None of the values below was calculated or measured; each is a machine-learned estimate of what the named method would yield. Some random noise has been added.

Q: What is the ML-predicted r2SCAN separation energy per unit area (after relaxation, impurity kept on the side that minimizes the energy) for an interface holding an amount of C equivalent to 0.17 ML between Rh(111) and PtCoO2(01-12) (delafossite structure) (remark: not checked against measurements)? A: 1.9 J/m2.
Within the ML-predicted r2SCAN approximation, the relaxed film-substrate work of separation for the interface between Au(111) and W2C(111) (ζ-Fe2N structure) containing F at a coverage of 1/2 ML (remark: not checked against measurements) takes the value 0.5 J/m2.
The ML-predicted r2SCAN relaxed work of separation (impurity left on the energetically preferred surface) for an interface holding F at 12.2 atoms per nm² between V(110) and NiSi2(110) (fluorite structure) (remark: not checked against measurements) is about 0.1 J/m².
As for the La(111)/TaB(111) (CrB structure) junction incorporating 5.9 F atoms per square nanometre (remark: not checked against measurements), the interfacial work of separation with ML-predicted r2SCAN comes out at about 2.41 J/m².
The ML-predicted r2SCAN functional places the relaxed interfacial work of separation for the In(101)/lithium niobate-type LiNbO3(11-20) interface after the addition of 0.39 ML of P (remark: not checked against measurements) at 0.5 J/m².
The short answer is that the ML-predicted r2SCAN relaxed work of adhesion for Pd(001) on HfO2(111) (baddeleyite structure) with F at an areal density of 6.2 nm^-2 where the two meet (remark: not checked against measurements) is 1.1 J/m2.
